Estimates for ideal, clean interfaces

Compound, Functional, Work of separation [J/m²]
Immm RbO(001) on P21/c ZrO2(111), ML-r2SCAN+rVV10, 0.33
BaSnO3 (100) deposited on MgSiAs2 (101), ML-r2SCAN+rVV10, 1.6